Machine-learning estimates for materials that may not exist (not simulated directly).

We ran ML-r2SCAN+rVV10 on BaGa2Se4 (I422) and found that its electron effective mass along [001] is 0.27 m₀.
We ran ML-r2SCAN on tetragonal BaGePtSn2 (I4mm) and found that its rms band velocity at the Fermi level is 7.3 ×10⁵ m/s.
When tetragonal CsFr2HTe (P4/mmm) is calculated with ML-r2SCAN+rVV10 shifted to the HSE06 gap, the double refraction at long wavelengths is 0.03.
When orthorhombic SBTi (Cmc21) is calculated with ML-r2SCAN+U, the volume is 13 Å3/atom.
When orthorhombic Cd9Cu4FeMg4 (Ibam) is calculated with ML-r2SCAN, the L* is 88.
When C on Ge's site in Cu2CdGeSe2S2 (C2) is calculated with ML-HSE06 (remark: further charges may be stable), the (+/0) CTL below the CBM is 1.1 eV.
When trigonal Ca2MgPo3 (P-3m1) is calculated with ML-r2SCAN+rVV10, the in-plane (ab) hole effective mass is 0.6 m₀.
We ran ML-r2SCAN+rVV10 on monoclinic Cl3GaH4N2Zn4 (C2/c) and found that its vibrational Helmholtz free energy at 1000 K is -198 meV/atom.
We ran ML-r2SCAN on tetragonal AlAuNbNi (P4mm) and found that its speed of longitudinal sound waves is 4.9 km/s.
We ran ML-r2SCAN with HSE06 band edges on substitutional Zr on the Y site (ZrY) in perovskite yttrium orthoscandate (remark: further charges may be stable) and found that its (+/0) CTL below the CBM is 1.3 eV.
When TaAlFe2Sb2 (R3) is calculated with ML-r2SCAN, the predicted derivative of the smallest direct gap with respect to ln V is -0.6 eV.
When monoclinic S6TiZr2 (C2/m) (300 K) is calculated with ML-r2SCAN+rVV10, the polycrystalline lattice thermal conductivity (100 nm grain size) is 2.6 W/m-K.